Machine-learning estimates for possibly hypothetical materials (not simulated directly).

- CsNaPbF6 [P312]: ML-r²SCAN effective mass of electrons 1.29 m_e
- C17H15NO4Se [P-1]: ML-r2SCAN+rVV10 effective mass of electrons 7.3 m_e
- LaGd3O4Cl4 [Amm2]: ML-r²SCAN effective mass of electrons 6.7 m_e
- NaTlPd2F6 [I4/m]: ML-r²SCAN effective mass of electrons 2.31 m_e
- ZnSnNP [Cc]: ML-r²SCAN effective mass of electrons 0.091 m_e
- TlCo(NbO4)2 [P3]: ML-r2SCAN+U effective mass of electrons 2.26 m_e
- Ta2Ni2InGa [P-4m2]: ML-r²SCAN effective mass of electrons 0.45 m_e
- Li2Mg27Zn8Hf2O40 [P1]: ML-r²SCAN effective mass of electrons 0.40 m_e
- Ag2SeBr8 [P-1]: ML-r2SCAN+rVV10 effective mass of electrons 0.85 m_e
- Zn2Ge3O8 [Cmc21]: ML-r²SCAN effective mass of electrons 0.275 m_e
- CeZr3O8 [P21]: ML-r2SCAN+U effective mass of electrons 48 m_e
- BAsH2CN3 [P-1]: ML-r2SCAN+rVV10 effective mass of electrons 1.79 m_e